Surrogate-model predictions

Compound, Space group, Case, Functional, Remark, Result
"Hf0.5Zr0.5O2 in hafnia's polar orthorhombic form, with Hf and Zr in alternate (001) planes", -, Ge on Hf's site next to a vacancy of Zr, ML-estimated HSE06, -, stabilization energy of the pair in Ge_Hf(0) + v_Zr(-2) → Ge_Hf–v_Zr(-2) 0.64 eV
monoclinic HfO2, -, one Ti atom in place of a host Hf atom paired with the Re-on-Hf substitution at nearest-neighbour distance, ML-predicted HSE06, shallow levels aren't counted, +1/0 level below the conduction band minimum 2.17 eV
cubic BN, -, first-neighbour pair formed by the S-on-N substitution and Hf at a site normally held by B, ML-estimated HSE06, shallow levels aren't counted, "+2/+1 level, VBM-referenced 3.6 eV"
4H-SiC, -, single Cr atom replacing C adjacent to the I-on-C substitution, ML-estimated HSE06, -, pair binding energy for a Fermi level at the valence band's top -1.59 eV
monoclinic ZrO2, P21/c, In_Zr substitution beside Ga in place of one Zr atom, surrogate HSE06, shallow levels aren't counted, CBM-referenced depth of ε(0/-2) 3.83 eV
wurtzite GaN, P63mc, "extra, interstitial iron atom beside tungsten substituting for gallium", ML-estimated HSE06, shallow levels aren't counted, (+4/+3) level measured from the valence band maximum 0.38 eV
wurtzite AlN, -, nearest-neighbour pair of Zn substituting for Al and substitutional C on the N site, surrogate HSE06, shallow levels aren't counted, transition level for +3/+2 relative to the VBM 0.95 eV
Si, Fd-3m, "Co on the Si site paired with a Si vacancy [+1], diamond-cubic", ML-predicted r2SCAN, -, activation energy for migration 1.27 eV
α-quartz SiO2, -, complex of one C atom in place of a host Si atom and Ca at a site normally held by Si at nearest-neighbour separation, ML-HSE06, shallow levels aren't counted, transition level above valence band (+1/0) 1.32 eV
rutile SnO2, P42/mnm, Sn at an O site beside a B atom occupying a Sn site, ML-HSE06, -, binding energy (positive if they attract) (Fermi level at the conduction band's bottom) 2.18 eV
diamond, -, first-neighbour pair formed by one Co atom in an interstitial position and a single C vacancy, ML-HSE06, shallow levels aren't counted, transition level above valence band (+1/0) 0.63 eV
zinc-blende BAs, -, Ni at an interstitial site immediately neighbouring one Mn atom in an interstitial position, surrogate HSE06, shallow levels aren't counted, "+1/0 level, VBM-referenced 1.21 eV"
wurtzite ZnO, -, Ga on O's site next to interstitial Co, ML-predicted HSE06, shallow levels aren't counted, position of the +5/+4 level above the VBM 0.03 eV
c-In2O3, -, Si_In-Ti_In complex, ML-estimated HSE06, -, binding energy (Fermi level at mid-gap) -0.03 eV
Ge-I, -, interstitial beryllium paired with an O_i interstitial, surrogate HSE06, -, Fermi-level-dependent binding energy at the valence band's top 0.58 eV